These calculated values have been blurred a little, so none is exact.

This section concerns the Li_{Al}–Ge_{Al} center in aluminum nitride (AlN), whose charge-state transition level (0/1-) under the CBM in approximate hybrid DFT (HSE06) is about 3.53 eV.
Applied to the V_{In}–V_{As} center in CuAu-type GaInAs2 (ordered alloy structure), approximate hybrid DFT (HSE06) gives the charge-state transition level (1+/0) under the CBM as 0.7 eV.
Approximate hybrid DFT (HSE06) charge-state transition level (0/1-) under the CBM for the Sr_{Zr}–C_{O} center in m-zirconia: about 2.11 eV.
The predicted charge-state transition level (1-/2-) under the CBM for the Si_{Hf}–Lu_{Hf} center in monoclinic hafnium oxide (remark: some electrons of Lu_Hf–Si_Hf(-2) may be the host's own), using approximate hybrid DFT (HSE06), is about 0.42 eV.
For the Al_{Sc}–Al_{Sc} center in cubic scandium oxide, approximate hybrid DFT (HSE06) gives the charge-state transition level (0/1-) under the CBM as 0.39 eV.
With the approximate hybrid DFT (HSE06) functional, the charge-state transition level (2-/3-) under the CBM for a V_{O} center in hafnon (hafnium silicate) (remark: some electrons of v_O(-3) may be the host's own) works out to 0.6 eV.
The approximate hybrid DFT (HSE06) functional places the charge-state transition level (2+/0) under the CBM for the S_{O}–Fe_{Ga} center in monoclinic gallium oxide at about 2.8 eV.
We report the approximate hybrid DFT (HSE06) charge-state transition level (0/1-) under the CBM for La on Hf's site next to a vacancy of O in HfO2 (Pca21) as 1.4 eV.
Within approximate hybrid DFT (HSE06), the charge-state transition level (1+/1-) under the CBM for the H_{i}–C_{Si} center in α-quartz silica comes to 2.78 eV.
